{"formula": "AlAs1−xSbx (x = 0.5)/AlAs1−xSbx (x = 0.125) interface (substrate: InP(001))", "xc": "ML-HSE06 + spin-orbit coupling", "remark": "this method failed a lab check", "valence band discontinuity ΔE_v (positive if higher in AlAs0.5Sb0.5) [eV]": 0.2}
{"formula": "SrCaH4PtN4(001) surface", "sg": "Pm", "xc": "ML-r²SCAN", "E_vac − E_VBM [eV]": 3.4}
{"formula": "P63/mcm Ti5Si3(10-10) on Pa-3 PtP2(100)", "xc": "ML-r2SCAN+rVV10 with HSE06 band edges", "remark": "this method failed a lab check", "Schottky barrier height for electrons [eV]": 1.0}
{"formula": "SrTl2F8", "sg": "C2/m", "case": "Sr-on-F antisite (SrF)", "xc": "ML-r2SCAN with HSE06 band edges", "remark": "further charges may be stable", "donor level (0/+) above E_v [eV]": 3.7}